BaAgScO3 in #11; ML-r2SCAN+rVV10 shifted to the HSE06 gap; estimated excess of the optical onset over the energy gap: 0.419 eV
MnGe2HfS6 in #146; ML-r2SCAN shifted to the HSE06 gap; estimated excess of the optical onset over the energy gap: 0.168 eV
Na2H4Pt2O7 in #2; ML-r2SCAN shifted to the HSE06 gap; estimated excess of the optical onset over the energy gap: 0.290 eV
Hf3Sc2Ti3S3O12 in #12; ML-r2SCAN+rVV10 shifted to the HSE06 gap; estimated excess of the optical onset over the energy gap: 0.462 eV
Ag2In2SiS6 in #9; ML-r2SCAN+rVV10 shifted to the HSE06 gap; estimated excess of the optical onset over the energy gap: 0.309 eV
SrMg5Cl12 in #12; ML-r2SCAN+rVV10 shifted to the HSE06 gap; estimated excess of the optical onset over the energy gap: 0.111 eV
CsInPb2F6 in #146; ML-r2SCAN shifted to the HSE06 gap+SOC; estimated excess of the optical onset over the energy gap: 0.082 eV
Al4Sb2Te3 in #44; ML-r2SCAN shifted to the HSE06 gap+SOC; estimated excess of the optical onset over the energy gap: 0.687 eV
CsGdSeS in P63mc; ML-r2SCAN+rVV10 shifted to the HSE06 gap; estimated excess of the optical onset over the energy gap: 0.393 eV
TlHfPS5 in #2; ML-r2SCAN+rVV10 shifted to the HSE06 gap; estimated excess of the optical onset over the energy gap: 0.258 eV
Ca4MnZrO8 in Cmmm; ML-r2SCAN+U shifted to the HSE06 gap; estimated excess of the optical onset over the energy gap: 0.304 eV
magnesium orthostannate (Mg2SnO4) in #74; ML-r2SCAN shifted to the HSE06 gap; estimated excess of the optical onset over the energy gap: 0.163 eV